Learned estimates of DFT results for known or invented materials

AgNa2Br3 (space group #44); ML-r²SCAN+rVV10; hole mass 1.8 m_e
europium(III) perchlorate (space group #176); ML-PBEsol+U (remark: without LO-TO splitting); highest zone-center phonon 1282 cm⁻¹
YP2 (space group #14); ML-PBEsol; bulk modulus 88 GPa
amorphous Te57Ta22Ti21 oxide; ML-r2SCAN (remark: a learned potential made the glass); static dielectric constant 23
Sr8GeAl2 (space group #12), migration of the strontium vacancy, path: the easiest; ML-r²SCAN+rVV10 on a learned potential's paths; migration barrier 0.4 eV
RuPd3Ir2Sn18Ba6 (space group #123), (1 0 0) face; ML-r2SCAN; surface energy 0.6 J/m²
amorphous La59Sr41 oxide; ML-r2SCAN (remark: a learned potential made the glass); static dielectric constant 20
Sm2C3N6 (space group #167); ML-r2SCAN; shear modulus 18 GPa
β-Al0.75Ga1.25O3/β-In0.25Ga1.75O3 on β-AlIn0.25Ga0.75O3(001); an ML model of a dielectric-dependent hybrid with spin–orbit coupling (remark: this method failed a lab check); hole barrier from the first layer into the second -0.1 eV
Co3Zr4 (space group #148), (3-2-12) face; ML-RPBE; adsorption energy of N by RPBE -2.3 eV
Sn4ZnCa3F16 (space group #2), (0 1 -1) face, from the bulk band edges; ML-r²SCAN+rVV10; ionization energy 6.3 eV
scandium (space group #227), dilute-limit Ge incorporation; ML-r2SCAN; heat of solution from its element -1.7 eV
Sr3Cu (space group Cmcm), (100) surface; ML-r2SCAN; surface energy 0.4 J/m²
Ni(111) on Mo2C(111) (ζ-Fe2N structure); ML-r²SCAN+rVV10 (remark: this method failed a lab check); work of separation 3.8 J/m²
CdTe4O9 (space group #44); ML-r2SCAN; electron effective mass 1.6 electron masses
CeLaH2S2 (space group #187); ML-r2SCAN; hole mass 11 m_e
Mg30MnVO32 (space group P4/mmm), V and Mg on each other's sites, charge: 0; ML-r²SCAN+U; energy to exchange two nearby atoms 0.4 eV
hexagonal NiSb(0001) on orthorhombic PtSi(101); ML-r²SCAN+rVV10 (remark: this method failed a lab check); work of separation 3.2 J/m²
MgSr2C6O6N6 (space group #148), (0001) face, from the bulk band edges; ML-HSE06; ionization energy 6.7 eV
Cu10MnSc2Ge2Se6S7 (space group #15); ML-r2SCAN; bulk modulus 71 GPa
Ir3Mo7Fe12V (space group #166), (01-12) face; ML-r2SCAN; adsorption energy of O by r2SCAN -1.9 eV
glassy Se0.78Sb0.14Ge0.04Ga0.04; ML-HSE06 (remark: a learned potential made the glass); estimated gap without tail states 1.7 eV
hexagonal V2AlC(0001) on B1 CdO(100); ML-r²SCAN+rVV10 (remark: this method failed a lab check); work of separation 3.4 J/m²
amorphous Fe77Al13Ta10 oxide; ML-r2SCAN (remark: a learned potential made the glass); static dielectric constant 15
double-layer ZrBr; ML-r²SCAN+rVV10 (remark: this method failed a lab check); work of separation 0.28 J/m²
Al2Cu5Mg (space group #123); ML-r2SCAN; plasma frequency 8.0 eV
PdLaAs (space group #194); ML-r²SCAN+rVV10; plasma frequency 1.2 eV
Lu6BaO (space group #166); ML-r2SCAN; shear modulus 28 GPa
Ra2Ca8Te7Se3 (space group Immm); ML-r²SCAN and r²SCAN+rVV10; electronic permittivity 5.6
RhMoO4 (space group #109); ML-r²SCAN+U; mean linear thermal expansion at 300 K 4 ppm/K
hexagonal Ti(10-10)/cubic ScNiBi(110) stack; ML-r²SCAN+rVV10 with HSE06 band edges (remark: this method failed a lab check); electron barrier 0.3 eV
tungsten(VI) oxide (space group #11), nickel-on-tungsten substitution (NiW); ML-DD-RSH-CAM (remark: further charges may be stable); transition level above valence band (0/-1) 2.1 eV